Properties predicted by machine learning for materials that may not exist (not calculations)

Q: What does ML-r2SCAN+rVV10 give for LuSe2 in bilayer form (remark: this method failed a lab check)?
A: The energy per unit area required to separate the layers is 0.339 J/m^2.

Task: estimate the ML-r2SCAN+rVV10 result for CaSnWO6 (space group Pna21).
Answer: bulk modulus B_0 153 GPa